Machine-learning estimates, not calculations

With ML-r2SCAN+rVV10, we obtain for a rhombohedral KSmS₂(10-14)/rhombohedral RbTbS₂(10-14) junction a W_sep of 0.96 J m⁻².